ML estimates (not calculations)

When a neutral vacant Zr site (VZr) in HfMgZrO5 [Cmcm] (Zr-rich chemical potentials) is calculated with ML-r2SCAN, the E_form is 16.1 eV.
When Ti7Ge4Pt7Rh7 [Cmmm] is calculated with ML-r2SCAN, the predicted band gap is 0.0 eV.